ScZr4N5 (I4/m, no. 87); ML-r²SCAN; visible light transmittance of a 10 nm film: 74.9 %
Sr6GdGa6PtRh3 (P3m1, no. 156); ML-r²SCAN; visible light transmittance of a 10 nm film: 34.2 %